Machine-learned estimates follow: all values approximate what the named method would give, and none is a calculation or measurement. Some random noise has been added.

ML-predicted HSE06 hybrid DFT | Mo on Ge's site next to Zn on Ge's site in diamond-cubic Ge (Fd-3m) | binding energy for neutral pair from neutral constituents (positive means attraction) | 0.3 eV
The value we adopt for the ML-predicted r2SCAN meta-GGA segregation energy (final minus initial energy as the dopant leaves the semiconductor interior for the best interface site) of interstitial Cr placed at the Mg (hcp)-on-Si (111) interface (remark: an idealized interface) is about -0.65 eV.
Modelling the In (101)/TiSi (001) interface after the addition of H at an areal density of 6.8 nm^-2 (remark: this method has passed no lab check, and failed one on pairs that react) with ML-predicted r2SCAN+rVV10, one finds that the work of separation is 1.2 J m-2.
Estimated capture energy (drop in energy on adding one neutral interstitial to the neutral cluster) for a single S4V defect in diamond cubic Si (Fd-3m) after capturing an interstitial Li atom (ML-predicted HSE06 hybrid DFT): 1.32 eV.
If you need the relaxed work of separation (impurity left on the energetically preferred surface) for the Pb (001)/Al-terminated Ti2AlN (0001) interface after the addition of an amount of Mg equivalent to 0.57 ML (remark: this method has passed no lab check, and failed one on pairs that react), ML-predicted r2SCAN+rVV10 gives 1.4 J m-2.
The ML-predicted HSE06 hybrid DFT value of the binding energy (positive means attraction) for neutral pair from neutral constituents for Fe on Si's site next to interstitial Li in zinc-blende SiGe (F-43m, an ordered alloy) is 1.6 eV.
Note on Al (001) in contact with polar orthorhombic hafnia-type ZrO2 (100) across an interface containing 6.8 P atoms per square nanometre (remark: this method failed a lab check: a work of adhesion's change between two substrates): interfacial work of separation with ML-predicted r2SCAN+rVV10 is 0.69 J m-2.
Note on a vacancy decorated with two Ge on adjacent substitutional sites in diamond cubic Si (Fd-3m) with the Al_i defect attached: sequential binding energy (energy with which the preformed neutral cluster holds one further neutral interstitial) with ML-predicted HSE06 hybrid DFT is 6.2 eV.
Based on ML-predicted HSE06 hybrid DFT, the defect-defect binding energy for monolayer WS2 with one Mo atom adsorbed on the sheet sitting right next to a vacant S site (remark: all defects neutral) is estimated at 2.60 eV.
We consider Zn at an interstitial site at the interface that Si (100) forms with LaGe (remark: an idealized interface), for which the ML-predicted r2SCAN meta-GGA minimum segregation energy (interface minus semiconductor interior, at the most favourable site) is -1.6 eV.
With ML-predicted r2SCAN meta-GGA, the solute segregation energy (energy with the dopant at its preferred interface site less that with it in the semiconductor) for P substituting for Ge at the interface of Ge (100) with an overlayer of amorphous HfO2 (remark: an idealized interface; a learned potential made the glass) is -1.48 eV.
At the ML-predicted r2SCAN meta-GGA level, the relaxed film-substrate work of separation for a layer of Nb (110) on a substrate of B-terminated Ta2B (001) with 7.5e14 atoms/cm² of O sandwiched between them (remark: not checked against measurements) is about 2.3 J m-2.
What does ML-predicted HSE06 hybrid DFT give for the total association energy (energy released when the vacancy and all dopants come together, all species neutral) of a vacancy whose nearest neighbours include one Be and three Zn in silicon-I? about 6.69 eV.
Q: What is the ML-predicted r2SCAN meta-GGA interface segregation energy (referenced to the dopant inside the semiconductor, negative if the best interface site attracts it) for the MoAl5/Ge (111) interface with an interstitial Zr atom (remark: an idealized interface)? A: -2.34 eV.
Note on the Pd interstitial at the junction of W (bcc) and Ge (110) (remark: an idealized interface): interfacial segregation energy (energy at the preferred interface site, taking the semiconductor interior as zero) with ML-predicted r2SCAN meta-GGA is about -1.87 eV.
Density functional theory with ML-predicted HSE06 hybrid DFT puts the trapping energy (energy released when the neutral cluster binds one more neutral interstitial) for diamond cubic Si (Fd-3m) containing Ti at an interstitial site attached to the vacancy-centred BV cluster at about 3.9 eV.
As for interstitial N next to interstitial Nb in diamond cubic Si (Fd-3m), the binding energy of the complex for neutral defects (> 0 is attractive) with ML-predicted HSE06 hybrid DFT comes out at 1.68 eV.
Estimated incremental binding energy (separate cluster and interstitial minus the combined complex, all neutral) for interstitial Au added to the vacancy-centred Se4V cluster in diamond-cubic Ge (Fd-3m) (ML-predicted HSE06 hybrid DFT): about 2.1 eV.
